{"formula": "Ni2GaO4", "sg": "Fd-3m", "xc": "ML-DFT-r2SCAN", "spectral reflectance R(λ) at 550 nm [%]": 11.9}
{"formula": "Si4Ga4GeS12", "sg": "P-421c", "xc": "ML-DFT-r2SCAN", "average sound speed v_avg [km s⁻¹]": 2.96}
{"formula": "Bi2CuSr4", "sg": "R-3m", "xc": "ML-r2SCAN+rVV10", "ε2 at 2 eV excluding the intraband (Drude) term": 6.9}
{"formula": "zirconium fluoride", "sg": "I4/mmm", "xc": "ML-r2SCAN+rVV10 shifted to the HSE06 gap", "refractive index for 589 nm light polarised parallel to the c-axis": 1.60}
{"formula": "Cu3Lu6Rb9O10", "sg": "P21/m", "xc": "ML-DFT-r2SCAN", "density of states at the Fermi level [per eV per atom]": 0.123}
{"formula": "AlAgLaCa", "sg": "F-43m", "xc": "ML-DFT-r2SCAN", "ε2 at 5 eV excluding the intraband (Drude) term": 4.94}
{"formula": "ordered Ga2Te2.5Se0.5", "sg": "Cm", "xc": "ML-r2SCAN+rVV10", "Young's modulus [GPa]": 46.3}
{"formula": "La4ZnO7", "sg": "Cc", "xc": "ML-DFT-r2SCAN", "Young's modulus [GPa]": 125}
{"formula": "MgZrTeO6", "sg": "P-31c", "xc": "ML-DFT-r2SCAN", "ε_ion": 12.0}
{"formula": "IrPdSrSi2", "sg": "P4/nmm", "xc": "ML-DFT-r2SCAN", "minimum plasma energy ħω_p [eV]": 2.91}
{"formula": "LaIr3Cr2", "sg": "P6/mmm", "xc": "ML-DFT-r2SCAN", "spectral reflectance R(λ) at 650 nm [%]": 63.8}
{"formula": "La21Mn8C12Al7", "sg": "Fm-3m", "xc": "ML-DFT-r2SCAN", "slope of ln(magnetic moment) vs. ln(volume)": 1.60}
{"formula": "CsAgSe2", "sg": "C2/c", "xc": "ML-r2SCAN+rVV10 shifted to the HSE06 gap", "long-wavelength refractive index": 2.43}
{"formula": "SrGa4S7", "sg": "Pmn21", "case": "at 300 K", "xc": "ML-DFT-r2SCAN", "lattice thermal conductivity along [001] [W m⁻¹ K⁻¹]": 0.97}
{"formula": "YScCo2Ga", "sg": "Imm2", "xc": "ML-DFT-r2SCAN", "C66 [GPa]": 47.2}
{"formula": "MnBa2LiO4", "sg": "P42/mcm", "xc": "ML-r2SCAN+U", "saturation magnetization [T]": 0.002}